| crystal | symmetry | case | method | diffusion barrier [eV] |
|---|---|---|---|---|
| magnesium monosulfide | Fm-3m, #225 | interstitial S diffusion, path: the easiest | ML-r2SCAN on a learned potential's paths | 0.2 |
| strontium pyroantimonate | Fd-3m, #227 | migration of the O vacancy, ion charge: -2, path: the easiest | ML-r2SCAN+U on a learned potential's paths | 1.1 |
| ZnSe | Pnma | Se migration by the vacancy mechanism, charge: -2, path: the easiest | ML-HSE06 on a learned potential's paths | 1.2 |
| WMnFe | Imma | W migration by the interstitial mechanism, path: the easiest | ML-r2SCAN on a learned potential's paths | 0.9 |
| dialuminum trisulfide | Pnma, #62 | migration of the Al vacancy, ion charge: 3, path: the easiest | ML-HSE06 on a learned potential's paths | 1.0 |
| Hf3Zn6Ga14Ag4 | P2_1/m, #11 | migration of the Zn vacancy, path: the easiest | ML-r2SCAN on a learned potential's paths | 0.9 |
| Ac3O4Br | Cmcm, #63 | migration of the O vacancy, ion charge: -2, path: the easiest | ML-HSE06 on a learned potential's paths | 0.7 |
| Rb2Te2 | P-62m, #189 | migration of the Te vacancy, ion charge: 2, path: the easiest | ML-r2SCAN+rVV10 on a learned potential's paths | 0.7 |
| Ba10Sb6HI | I4/mcm, #140 | migration of the Ba vacancy, ion charge: 2, path: the easiest | ML-HSE06 on a learned potential's paths | 0.8 |
| CuBO2 | I-4m2, #119 | migration of the B vacancy, ion charge: 2, path: the easiest | ML-HSE06 on a learned potential's paths | 2.3 |
| TiNb16Ga7CN7 | C2 | Nb migration by the vacancy mechanism, path: the easiest | ML-r2SCAN on a learned potential's paths | 3.2 |
| lithium metaantimonate | R3c, #161 | migration of the Li vacancy, ion charge: 1, path: the easiest | ML-r2SCAN on a learned potential's paths | 1.8 |